These calculated values have been blurred a little, so none is exact.

The E_mig for 3D diffusion that approximate r²SCAN assigns to vacancy-assisted diffusion of substitutional sulfur on nitrogen sites in rocksalt zirconium nitride is about 3.95 eV.
The segregation energy ΔE_seg vs. bulk obtained with approximate r2SCAN (VASP, relaxed) for the boron dopant replacing germanium at site 2 of atomic plane 2 (coordinated by 4 Ge) at the interface between germanium and amorphous Ti0.50Ge0.50, sample 1 is 0.2 eV.
For a system consisting of the interface between largely disordered CaPt and a-ZrO2, with 2 interfacial O atoms per nm² (remark: a learned potential made the glass), the approximate r²SCAN unrelaxed W_sep is about 3.2 J/m².
Approximate HSE Ec − ε(+1/0) for a Mn_{Ga}-Vac_{Ga} pair in gallium nitride: 2.62 eV.
For a (10-11) grain boundary in Ru with S substituted at both the large- and small-volume sites (2× supercell), the segregation energy normalised per defect expected from approximate r2SCAN (Ansatz, relaxing) is about -1.05 eV.
Approximate HSE06 (Ansatz, on a learned potential's structure, coarse mesh) segregation energy normalised per defect for a Σ13(320) grain boundary in Rh with S at interstitial site 1, Si at the roomy substitutional site and P at the tight substitutional site: -0.6 eV.
Approximate r²SCAN energy at the top of the highest solute-atom jump for vacancy-assisted diffusion of substitutional copper on calcium sites in fluorite-type calcium fluoride (-2 charge state, unpaired electrons: 1): 1.37 eV.
If approximate HSE is used for vacancy-assisted diffusion of substitutional cadmium on beryllium sites in wurtzite beryllium oxide (-2 charge state), the resulting migration energy in the (0 0 1) plane is about 2.47 eV.
For a Σ3 twist (110) grain boundary in Mo with S for its roomy atom and S for its tight atom, the segregation energy normalised per defect at the approximate r²SCAN level of theory is about -1.74 eV.
The value we adopt for the approximate HSE energy of segregation to the interface from within Al0.25Ga0.75N of Fe replacing Al or Ga at the interface of Al0.25Ga0.75N grown on GaN(0001) (sheet concentration of 2.85×10¹⁴ atoms/cm²) is about 0.04 eV.
The upper bound for the barrier height of long-range 3-D migration for boron diffusing interstitially in rhombohedral lithium tantalate (+3 charge state), according to approximate r²SCAN, is about 1.63 eV.
The electron barrier height shift that approximate r2SCAN (Ansatz, unrelaxed, k points: 4, spin orbit: False) assigns to Sb for Si in plane 5 (site 1, with 4 Si as neighbours) at a contact of amorphous Zr0.50Si0.50 on Si, sample 2 is about -0.75 eV.
System: Si on Hf's site next to a vacancy of Zr in HfZrO4 (Pc, an ordered alloy) (remark: Si_Hf–v_Zr(0) can rearrange into a lower defect; the host may rearrange around Si_Hf–v_Zr(0); the host may rearrange around Si_Hf–v_Zr(-1); Si_Hf–v_Zr can rearrange into a lower defect); functional: approximate HSE; ε(0/-1) − Ev: 1.3 eV.
